Rough figures, taken from calculations and perturbed at random

approximate r2SCAN meta-GGA gives migration of the copper interstitial in diindium trioxide in Ia-3 (bixbyite, 1+ charge state) a migration barrier (in all three dimensions) of 0.47 eV.
approximate HSE06 hybrid DFT gives the platinum–antimony complex (Pt_{Si}–Sb_{Si}) in elemental silicon a binding energy (positive if they attract) (Pt_Si(-1) + Sb_Si(+1) + e⁻ → Pt_Si–Sb_Si(-1)) of 0.72 eV.
approximate HSE06 hybrid DFT gives the silicon–hydrogen complex (Si_{Hf}–H_{i}) in monoclinic hafnium(IV) oxide a binding energy (positive if they attract) (Si_Hf(0) + H_i(-1) → Si_Hf–H_i(-1)) of 2.05 eV.
approximate HSE06 hybrid DFT gives the lithium–zirconium complex (Li_{Ga}–Zr_{Ga}) in beta-gallium sesquioxide a binding energy (positive if they attract) (between neutral defects) of 3.6 eV.
approximate HSE06 hybrid DFT predicts that the calcium–calcium complex (Ca_{Al}–Ca_{Al}) in aluminium nitride has a transition level above valence band (+2/+1) of 0.3 eV.
approximate HSE06 hybrid DFT gives the niobium–hydrogen complex (Nb_{Ti}–H_{i}) in rutile titanium(IV) oxide (remark: sensitive to the host's soft mode) a binding energy (positive if they attract) (Nb_Ti(0) + H_i(0) → Nb_Ti–H_i(0)) of -0.14 eV.
approximate r2SCAN meta-GGA predicts that migration of the hydrogen interstitial in zirconium(III) nitride in Fm-3m (rock-salt) has a migration barrier (in all three dimensions) of 1.25 eV.
approximate HSE06 hybrid DFT predicts that migration of the ruthenium interstitial in zirconium(IV) silicate in I41/amd (zircon-type, 2+ charge state) (remark: At the highest saddle the closed shell isn't the lowest electronic state; If the spin changes on the way, to 2 unpaired electrons, the barrier in r2SCAN could be as low as 1.82 eV; If the spin changes on the way, to 2 unpaired electrons, the barrier in HSE06 could be as low as 1.93 eV) has a migration barrier (along [0 0 1]) of 2.22 eV.
approximate HSE06 hybrid DFT gives Hf migration by the interstitial mechanism in SiGe in F-43m (ordered zinc-blende, charge +1, unpaired electrons: 3) (remark: If the spin changes on the way, to 1 unpaired electrons, the barrier in r2SCAN could be as low as 1.88 eV; If the spin changes on the way, to 1 unpaired electrons, the barrier in HSE06 could be as low as 1.95 eV) a migration barrier (in all three dimensions) of 2.62 eV.
approximate HSE06 hybrid DFT gives As on Si's site next to B on Si's site in α-quartz SiO2 in P3221 a binding energy (positive if they attract) (between neutral defects) of 4.4 eV.
approximate r2SCAN meta-GGA predicts that Ag migration by the vacancy mechanism in W in Im-3m (bcc, on W's site, paired with a vacancy of W) has a migration barrier (in all three dimensions) of 2.16 eV.
approximate r2SCAN meta-GGA predicts that vacancy-assisted diffusion of substitutional tungsten on tin sites in tin(IV) oxide in P42/mnm (rutile, 2- charge state) has a migration barrier (along [0 0 1]) of 3.43 eV.
approximate HSE06 hybrid DFT predicts that Ag migration by the interstitial mechanism in HfSiO4 in I41/amd (zircon-type, charge 0, unpaired electrons: 1) has a migration barrier (along [0 0 1]) of 0.17 eV.
approximate HSE06 hybrid DFT gives migration of the silver interstitial in scandium sesquioxide in Ia-3 (bixbyite, 1+ charge state) a migration barrier (in all three dimensions) of 1.27 eV.
approximate r2SCAN meta-GGA gives migration of the sulfur interstitial in carborundum in F-43m (3C, 2+ charge state) a migration barrier (in all three dimensions) of 2.69 eV.
approximate HSE06 hybrid DFT gives the silicon–oxygen complex (Si_{N}–O_{i}) in β-trisilicon tetranitride (remark: Si_N–O_i(+3) can rearrange into a lower defect; the host may rearrange around Si_N–O_i(+3); Si_N–O_i can rearrange into a lower defect) a binding energy (positive if they attract) (Fermi level at the valence band's top) of 4.81 eV.